Approximate values: calculated results with some random noise added.

Question: For the Mo Σ5(210) grain boundary with substitutional O at the tight site, what is the segregation energy per defect in approximate r2SCAN? Answer: about -3.19 eV.
When a Σ27(115) grain boundary in Cu with C in hole 1, in a 2-fold cell is treated with approximate r2SCAN, the segregation energy per defect is -0.98 eV.
With approximate r²SCAN (Ansatz, on a learned potential's structure, coarse mesh, spin orbit: True), the segregation energy per defect for a Σ9(114) grain boundary in W (structure 2) with Cl at both interstitial site 2 and the spacious substitutional site is -3.44 eV.
In approximate r2SCAN, the segregation energy per defect associated with the Ru (11-24) GB with B interstitials at sites 1 and 2 is about -2.4 eV.
Within the approximate r2SCAN approximation, the segregation energy per defect for the Ru Σ7(0001) twist grain boundary with O at interstitial site 1 and P substituted at the loose site takes the value -1.24 eV.
With the approximate r²SCAN (VASP, on a learned potential's structure, grain ang: 15, mesh ang: 45) functional, the segregation energy per defect for a Σ3(112) grain boundary in W with Si for its tight atom, in a 2-fold cell works out to about -0.36 eV.
In the case of a Σ11(113) grain boundary in Rh with N in hole 1, in a 2-fold cell, the segregation energy per defect from approximate r²SCAN (Ansatz, on a learned potential's structure, coarse mesh) is about -0.54 eV.
The approximate r²SCAN (VASP, on a learned potential's structure, coarse mesh) value of the segregation energy per defect for the W Σ3(112) GB with interstitial H (site 3) and substitutional P (small-volume site) is about -0.03 eV.
The approximate r²SCAN (VASP, on a learned potential's structure, cutoff ev: 450, mesh ang: 32, semicore: True) number for the segregation energy per defect of the Mo Σ13(510) GB with interstitial C at site 1 and substitutional C at the small-volume site is about -1.17 eV.
For the segregation energy per defect of the Rh Σ11(113) GB with P substituted at its most open site, approximate LDA (VASP, on a learned potential's structure, grain ang: 15, mesh ang: 48, relaxed ang: 9) yields about -0.8 eV.
Applied to a Ru (11-21) GB with O segregated to interstitial site 1 and C to interstitial site 3, approximate r²SCAN (Ansatz, relaxing) gives the segregation energy per defect as about -0.11 eV.
The approximate HSE06 (Ansatz, on a learned potential's structure, mesh ang: 20) value of the segregation energy per defect for a Σ19(331) grain boundary in Rh with S in hole 1 is -1.93 eV.
Result for the Σ13(320) Mo GB (variant 2) with C_i in cavity 1 plus C_i in cavity 2, approximate LDA (VASP, on a learned potential's structure) level, segregation energy per defect: about -2.2 eV.
